The numbers that follow are not calculations or measurements: all are machine-learned estimates of what the specified method would give. Some random noise has been added.

[ML-predicted HSE] The binding energy (positive if they attract) (between neutral defects) for the complex formed by vanadium in an interstitial position and silicon at the tellurium position in ZnTe (F-43m, cubic) is 2.93 eV.
Property: binding energy (positive if they attract) (between neutral defects); system: a defect pair of substitutional Cl on the C site and Fe at an interstitial site in 3C-CSi (F-43m); ML-predicted HSE value: 1.67 eV.
For the binding energy Eb for neutral pair from neutral constituents (energy released on pairing) for a defect pair of H incorporated on the C sublattice and interstitial Ti in 3C-SiC, the ML-predicted HSE value is 3.9 eV.
The value we adopt for the ML-predicted HSE pair binding energy (energy released on pairing) for neutral pair from neutral constituents of a complex of a silicon dopant on an oxygen site and nickel at an interstitial site in rutile germania (P4$_2$/mnm) is about 3.49 eV.
According to ML-predicted HSE, the E<sub>b</sub> (positive means attraction) for neutral pair from neutral constituents for the S–Fe complex (S<sub>N</sub>–Fe<sub>i</sub>) in gallium nitride GaN equals 0.8 eV.
As for the complex formed by an arsenic-on-fluorine substitution and interstitial vanadium in CaF₂ (Fm3̄m), the binding energy Eb for neutral pair from neutral constituents (energy cost of separating the pair) with ML-predicted HSE comes out at about 5.58 eV.
The ML-predicted HSE prediction for the E_bind (neutral pair from neutral constituents, > 0 is attractive) of a bismuth-for-nitrogen substitution adjacent to a cobalt interstitial defect in wurtzite aluminum nitride (P6_3mc) is 0.4 eV.
